Surrogate-model predictions

| Formula | Symmetry | Case | Method | Remark | Result |
|---|---|---|---|---|---|
| zinc-blende CdTe | - | He(i) in charge state +2 | ML-r2SCAN | - | long-range migration barrier 0.59 eV |
| alpha-Al2O3 | R-3c | nearest-neighbor pair of indium substituting for aluminum and gallium at an aluminum site | surrogate HSE06 | - | binding energy (positive if they attract) (Ga_Al(0) + In_Al(+1) → Ga_Al–In_Al(+1)) 0.04 eV |
| orthorhombic Si2N2O | - | nearest-neighbor pair of a N_O substitution and chlorine on the nitrogen site | estimated HSE06 | - | binding energy in the neutral charge state 2.12 eV |
| cubic Y2O3 | Ia-3 | Mo in place of one Y atom next to an extra, interstitial H atom | ML-HSE06 | - | binding energy (positive if they attract) (between neutral defects) 2.96 eV |
| hexagonal GaN | - | nearest-neighbor pair of a F interstitial and C replacing a Ga atom | ML-predicted HSE06 | shallow levels aren't counted | transition level above valence band (+2/+1) 0.46 eV |
| wurtzite ZnO | P63mc | substitutional Hf on the Zn site directly beside the C_i defect | ML-estimated HSE06 | - | energy released by the reaction Hf_Zn(+2) + C_i(0) → Hf_Zn–C_i(+2) 0.33 eV |
| tetragonal ZrO2 | - | interstitially diffusing La in the +3 charge state | ML-predicted r2SCAN | - | migration barrier 2.24 eV |
| 4H-SiC | - | Co at an interstitial site adjacent to an interstitial C atom | surrogate HSE06 | shallow levels aren't counted | thermodynamic charge transition level (+2/+1) from the valence band 0.67 eV |
| beta-Ga2O3 | C2/m | 1NN complex of P substituting for O with Ca on the Ga sublattice | surrogate HSE06 | shallow levels aren't counted | +4/+2 charge-state transition energy above the VBM 1.81 eV |
| Ti | - | Ti-site Na with an adjacent Ti vacancy, hcp | ML-predicted r2SCAN | - | rate-limiting migration barrier 0.85 eV |
| bixbyite Sc2O3 | - | Nb on Sc's site next to interstitial C | ML-predicted HSE06 | shallow levels aren't counted | transition level above valence band (+2/0) 3.19 eV |
| InGaZnO4 | P2/m | single Be atom replacing Ga in the first coordination shell of the Y-on-In substitution, an ordered alloy | ML-HSE06 | - | binding energy (positive if they attract) (Be_Ga(0) + Y_In(0) → Be_Ga–Y_In(0)) 0.1 eV |
| HfZrO4 | Pc | La at a site normally held by Hf in the first coordination shell of a single Be atom replacing Zr, an ordered alloy | ML-HSE06 | - | defect-pair binding energy for Be_Zr(+1) + La_Hf(-1) → Be_Zr–La_Hf(0) 1.61 eV |
| quartz (SiO2) | P3221 | nearest-neighbor pair of Cd in place of one Si atom and a C atom occupying an O site | estimated HSE06 | shallow levels aren't counted | -1/-2 level relative to the VBM 5.63 eV |
| monoclinic HfO2 | P21/c | Ta on the Hf sublattice and the Na_i defect on neighbouring sites | ML-HSE06 | - | binding energy for Ta_Hf(+1) + Na_i(+1) → Ta_Hf–Na_i(+2) -0.11 eV |
| BN | - | Nb interstitial in charge state +2, hexagonal | surrogate r2SCAN | - | activation energy for migration 0.6 eV |
| ZnS | F-43m | interstitial Sn diffusion, zinc-blende, charge 0 | estimated r2SCAN | - | kinetic barrier to long-range diffusion 0.75 eV |
| quartz-type GeO2 | - | Ag_Ge-B_Ge complex | ML-estimated HSE06 | shallow levels aren't counted | ε(-2/-3) above the valence band maximum 3.81 eV |
| zircon, ZrSiO4 | - | complex of the Ti-on-Si substitution and B at a site normally held by Si at nearest-neighbour separation | ML-HSE06 | - | binding energy (positive if they attract) (between neutral defects) 0.25 eV |
| diamond cubic Si | Fd-3m | extra Cu atom between lattice sites in the first coordination shell of the Ni_i defect | ML-predicted HSE06 | - | binding energy (positive if they attract) (between neutral defects) 0.18 eV |
| C | Fd-3m | N_C substitutional defect and one O atom in an interstitial position on neighbouring sites | ML-HSE06 | shallow levels aren't counted | energy of the +1/-1 transition above the valence band top 2.26 eV |
| zinc-blende BAs | - | first-neighbour pair formed by interstitial F and a vacancy left by a missing B atom | ML-predicted HSE06 | - | binding energy (positive if they attract) (Fermi level at the conduction band's bottom) 0.44 eV |
| w-AlN | - | one S atom in place of a host N atom paired with the Mn interstitial at nearest-neighbour distance | ML-HSE06 | shallow levels aren't counted | thermodynamic charge transition level (+3/+2) from the valence band 1.31 eV |
| zircon-type HfSiO4 | - | complex of In in place of one Si atom and substitutional Y on the Hf sublattice | estimated HSE06 | - | charge-conserving binding energy for In_Si(-1) + Y_Hf(-1) → In_Si–Y_Hf(-2) -0.41 eV |